Surrogate-model predictions

With ML-estimated HSE06, we obtain for Ba on the Hf site adjacent to a native O interstitial in baddeleyite-type HfO$_{2}$ an E$_{b}$ for neutral defects (energy released on pairing) of 1.6 eV.
With surrogate r²SCAN, we obtain for migration of the Sr$_{Al}$–V$_{Al}$ pair in Al$_{2}$O$_{3}$ (space group C2/m) (θ-phase, 4- charge state) a migration barrier of 3.04 eV.